ML-HSE06 gives rhombohedral Cu$_5$GaO$_4$ in No. 166 a high-frequency dielectric constant of 5.90. ML-r²SCAN gives the (001) surface of tetragonal Mn$_3$Ni in No. 129 an electron work function of 4.10 eV.